Approximate values from a learned model (not calculations):

crystal & symmetry & system & theory & remark & result \\
\hline
Na$_2$CdHgI$_3$Br$_3$ & Pmc2$_1$ & - & ML-r2SCAN+rVV10 & - & predicted band gap 2.07 eV \\
Co$_3$Tc & P4/mmm & (001) surface & ML-r²SCAN & - & work function 4.48 eV \\
CaLaTiO$_4$ & Aem2 & - & ML-r2SCAN+U & - & predicted band gap 0.82 eV \\
In(110) [I4/mmm]/Cu$_2$GeSe$_3$(010) [Cc] interface & - & - & ML-r2SCAN+rVV10 with HSE06 band edges & this method failed a lab check & electron barrier 0.05 eV \\